Approximate values: calculated results with some random noise added.

The approximate PBE0 (−4/−5) CTL above the VBM for Nb incorporated on the Hf sublattice paired with a Hf vacancy (Nb_Hf–V_Hf) in baddeleyite-type hafnium oxide (remark: Nb_Hf–v_Hf(-4) may not be converged; Nb_Hf–v_Hf(-5) may not be converged; Nb_Hf–v_Hf can rearrange into a lower defect; at or just beyond a band edge in HSE06) is 6.07 eV.
Turning to Mg incorporated on the Hf sublattice paired with Sc incorporated on the Hf sublattice (Mg_Hf–Sc_Hf) in HZO (Pc, no. 7, compositionally ordered alloy), the approximate PBE0 (−1/−3) CTL above the VBM amounts to 1.84 eV.
System: Sc incorporated on the Hf sublattice paired with Y incorporated on the Hf sublattice (Sc_Hf–Y_Hf) in HZO (Pc, no. 7, compositionally ordered alloy); functional: approximate DFT (r2SCAN); (0/−2) CTL above the VBM: 0.0 eV.
For the (0/−1) CTL above the VBM for substitutional B paired with substitutional O (B_C–O_C) in carbon (Fd-3m, no. 227), the approximate hybrid DFT (HSE06) value is 3.2 eV.
Within approximate hybrid DFT (HSE06), the (+1/0) CTL above the VBM for Hf incorporated on the Ge sublattice paired with N incorporated on the O sublattice (Hf_Ge–N_O) in alpha-quartz germanium dioxide (P3₁21, no. 152) comes to about 1.79 eV.
The approximate DFT (r2SCAN) number for the (+1/−1) CTL above the VBM of an As vacancy (V_As) in B3 aluminum arsenide is about 1.20 eV.
The predicted (+2/0) CTL above the VBM for Mg on Hf's site next to W on Hf's site in monoclinic HfO2 (P21/c) (remark: the host may rearrange around Mg_Hf–W_Hf(+2)), using approximate hybrid DFT (HSE06), is about 0.88 eV.
Approximate hybrid DFT (HSE06) (+1/−2) CTL above the VBM for an O vacancy paired with a Ti vacancy (V_O–V_Ti) in anatase titanium dioxide (I4₁/amd, no. 141) (remark: the host may rearrange around v_O–v_Ti(+1)): 2.10 eV.
